# Estimates from a network trained on simulations (not calculations)

Formula & Theory & Electron barrier [eV] \\
\hline
interface between Cu$_3$Au (111) and K-ended cubic perovskite-structured KMgF$_3$ (001) & ML-r²SCAN+rVV10 with HSE06 band edges & 5.72 \\
interface between CuPd (110) and matlockite-structured LaOBr (001) & ML-r²SCAN+rVV10 with HSE06 band edges & 1.63 \\
interface between Pb (111) and orthorhombic perovskite-structured YAlO$_3$ (010) & ML-r²SCAN+rVV10 with HSE06 band edges & 3.70 \\
interface between Pt$_3$Sn (111) and matlockite-structured LaOCl (001) & ML-r²SCAN+rVV10 with HSE06 band edges & 2.45 \\
interface between CuPd (110) and M′-fergusonite-structured YTaO$_4$ (−111) & ML-r²SCAN+rVV10 with HSE06 band edges & 2.15 \\
interface between Ru (0001) and rock salt-structured KBr (110) & ML-r²SCAN+rVV10 with HSE06 band edges & 2.08 \\
Mg(0001) on TiO2(100) (rutile structure) & ML-r²SCAN+rVV10 with HSE06 band edges & 0.25 \\
Ir(111) on Sb2O3(100) (valentinite structure) & ML-r²SCAN+rVV10 with HSE06 band edges & 1.51 \\
Pb(111) on AlF3(10−10) (rhombohedral trifluoride structure) & ML-r²SCAN+rVV10 with HSE06 band edges & 1.60 \\
interface between W (110) and ZrO$_2$ (101) (tetragonal zirconia type) & ML-r²SCAN+rVV10 with HSE06 band edges & 1.65 \\
interface between Ni (001) and fluorite-structured PbF$_2$ (111) & ML-r²SCAN+rVV10 with HSE06 band edges & 2.37 \\
interface between Ti (0001) and rock salt-structured NaCl (110) & ML-r²SCAN+rVV10 with HSE06 band edges & 1.21 \\
interface between Pd (001) and fluorite-structured ThO$_2$ (111) & ML-r²SCAN+rVV10 with HSE06 band edges & 3.06 \\
interface between Cd (0001) and Ca-ended orthorhombic perovskite-structured CaSnO$_3$ (010) & ML-r²SCAN+rVV10 with HSE06 band edges & 0.71 \\
interface between Pt (001) and Ca-ended orthorhombic perovskite-structured CaZrO$_3$ (010) & ML-r²SCAN+rVV10 with HSE06 band edges & 2.54 \\
interface between Cd (0001) and rock salt-structured NaF (001) & ML-r²SCAN+rVV10 with HSE06 band edges & 3.68 \\
interface between Pd (001) and fluorite-structured ThO$_2$ (110) & ML-r²SCAN+rVV10 with HSE06 band edges & 3.66 \\
interface between Ni (111) and rock salt-structured KBr (110) & ML-r²SCAN+rVV10 with HSE06 band edges & 2.10 \\
Mg(0001) on YVO4(100) (zircon structure) & ML-r²SCAN+rVV10 with HSE06 band edges & 0.19 \\
interface between Co (0001) and orthorhombic perovskite-structured LaGaO$_3$ (120) & ML-r²SCAN+rVV10 with HSE06 band edges & 2.36 \\
Fe(110) on In2O3(01−12) (corundum structure) & ML-r²SCAN+rVV10 with HSE06 band edges & -0.47 \\
interface between CuZn (110) and orthorhombic perovskite-structured LaScO$_3$ (010) & ML-r²SCAN+rVV10 with HSE06 band edges & 3.01 \\
interface between Sc (0001) and orthorhombic perovskite-structured LaScO$_3$ (001) & ML-r²SCAN+rVV10 with HSE06 band edges & 1.15 \\
interface between Ru (0001) and rock salt-structured NaF (001) & ML-r²SCAN+rVV10 with HSE06 band edges & 4.35 \\
interface between Pd (111) and calcite-structured MgCO$_3$ (10−14) & ML-r²SCAN+rVV10 with HSE06 band edges & 3.28 \\
interface between CuPd (110) and monazite-structured LaPO$_4$ (010) & ML-r²SCAN+rVV10 with HSE06 band edges & 3.98 \\
interface between Pb (111) and fluorite-structured ThO$_2$ (111) & ML-r²SCAN+rVV10 with HSE06 band edges & 2.51 \\
interface between NiAl (110) and β-NaFeO2-structured MgSiN$_2$ (100) & ML-r²SCAN+rVV10 with HSE06 band edges & 3.16 \\
Al(001) on Zr-ended CaZrO3(010) (orthorhombic perovskite structure) & ML-r²SCAN+rVV10 with HSE06 band edges & 1.51 \\
interface between TiAl (101) and GeO$_2$ (0001) (quartz type) & ML-r²SCAN+rVV10 with HSE06 band edges & 0.61 \\
Bi(0001) on Al2SiO5(001) (andalusite structure) & ML-r²SCAN+rVV10 with HSE06 band edges & 3.47 \\
interface between Ba (110) and rhombohedral perovskite-structured LaAlO$_3$ (11−20) & ML-r²SCAN+rVV10 with HSE06 band edges & 0.69 \\